compound; symmetry; method; electronic permittivity
orthorhombic ErAl7Ni8Se21S3; P2_12_12, orthorhombic; ML-HSE06; 10.7